Estimates, from a fitted model

# ML-estimated bulk modulus [GPa]; ML-estimated volume per atom [Å³ per atom]
As2Fe2O7: 90 12.2
FeCdP0.9Sn0.1: 110 16.0
AlFe2Zr2: 130 16.5
LaO: 130 17.1
Zn0.95Fe0.05Se: 64 23
La0.96Ce0.04TiF7: 46 14.4
Ir0.78Os0.22: 360 14.0
Al4Au3: 110 17.5
In2Na: 31 27
Ge10Sn2Y11: 80 23
tetragonal CeIn7Pt1.8Na0.2 (I4/mmm): 77 23
CrO3Zn: 180 10.3
Sb3Sr: 35 31
orthorhombic Re2.4Mn0.6B (Cmcm): 340 11.9
BaH: 22 26
As2Se5: 14 27
orthorhombic B2Fe2Gd (Fddd): 120 12.4
Pb2WO3F4: 50 15.0
Cd2W3N: 200 15.3
INa2O9PRe2: 28 16.6
Co4ErPd: 150 14.1
EuP2Sr2: 42 30
CoLi2O6Re: 120 9.5
CaIn2Ge2S6: 43 23